Learned estimates of DFT results for materials that may not exist.

Calculations on CrCo4Se8 (F-43m) with ML-r2SCAN yield a ρ_0λ product of 50.2 ×10⁻¹⁶ Ω m². Calculations on a neutral Sb vacancy in Sb3Sn (Pmmn) (Sb-rich) with ML-r2SCAN yield a ΔM_tot of 0.00 Bohr magnetons. With ML-r2SCAN, we obtain for Ba7Nb3S2 (I4/mmm) a D(E_F) of 0.67 per eV per atom. Calculations on NiRhCuSi (F-43m) with ML-r2SCAN yield a reflectance (λ = 633 nm) of 53.4 %. With ML-r2SCAN, we obtain for LaMgFeSn2 (Pm) an ε_2 at 1.25 eV excluding the intraband (Drude) term of 24.2. With ML-r2SCAN + SOC, we obtain for Ba2Sr2Sb2O (I4/mmm, No. 139) a r2SCAN band gap with spin-orbit coupling of 0.65 eV. With ML-PBEsol+U, we obtain for SrHf2Mn2V2Ni2O14 (Cc, No. 9) an ionic contribution to the dielectric constant of 12.6. Calculations on SrCa3V3PO14 (R-3m, No. 166) with ML-r2SCAN yield a hole effective mass m_h* in the (001) plane of 2.86 m_e. Calculations on a Ga substitutional on Ge (Ga_Ge) in Ag2CdGeTe2Se2 (C2, No. 5) (growth conditions giving the lowest defect formation energy) with ML-r2SCAN+rVV10 with HSE06 band edges (remark: further charges may be stable) yield a defect formation energy of the -1 charge state for E_F at the valence band edge of 0.78 eV. With ML-r2SCAN+rVV10, we obtain for boron-tellurium-selenium-sulfur glass (20 at.% B, 7 at.% Te, 42 at.% Se and 31 at.% S) (remark: a learned potential made the glass) a mean nearest-neighbour bond distance of 2.214 Å. With ML-r2SCAN shifted to the HSE06 gap, we obtain for InTlUTe3 (Cmcm, No. 63) a refractive index n in the crystallographic c direction at λ = 589 nm of 3.87. With ML-PBEsol, we obtain for ScTiIn6 (Pmm2, No. 25) a D(E_F) of 0.488 per eV per atom. With ML-r2SCAN+rVV10, we obtain for TiN(001) on MoB2(01−12) (rhombohedral MoB2 structure) an interlayer distance at the interface of 2.00 Å. Calculations on Mn3Ti3Sn2O16 (Cm, No. 8) with ML-r2SCAN+U yield a m*_DOS (electrons) of 5.5 m_e. Calculations on monoclinic KErW with ML-r2SCAN yield an ionic contribution to the dielectric constant of 8.9. With ML-r2SCAN, we obtain for Fe4AsPo3 (P-6m2) a D(E_F) of 0.527 per eV per atom. With ML-r2SCAN+U, we obtain for CoNbO4 (C2/m, No. 12) a vib. free energy (600 K) of -10 meV/atom. Calculations on Sr2CaPt7Re2 (R-3m) with ML-r2SCAN yield a predicted E_gap with SO coupling of 0.00 eV. With ML-HSE06 + SOC, we obtain for the interface of GaAs1−xSbx (x = 0.8125) with In0.25Al0.75As0.375P0.625 (substrate: Ge(110)) a predicted energy gap of In0.25Al0.75As0.375P0.625 of 1.99 eV. With ML-r2SCAN, we obtain for RaSi4O9 (Pc, No. 7) (evaluated at temperature T = 300 K) a cutoff frequency for 90% of the phonon heat transport of 522 1/cm. With ML-r2SCAN, we obtain for Cr5Fe7Ge2B8 (P-31m) a slope of ln(magnetic moment) vs. ln(volume) of 1.86. With ML-r2SCAN+rVV10, we obtain for Cs3Al2As3 (P21/m) a crystallographic density D_x of 4.44 g cm⁻³. Calculations on YGe5Ga7 (Imm2, No. 44) with ML-r2SCAN yield a luminous transmittance of a 10 nm thick film of 10.5 %. With ML-r2SCAN, we obtain for FeSiN2 (I-42d, No. 122) a net magnetization of 0.001 μB/atom.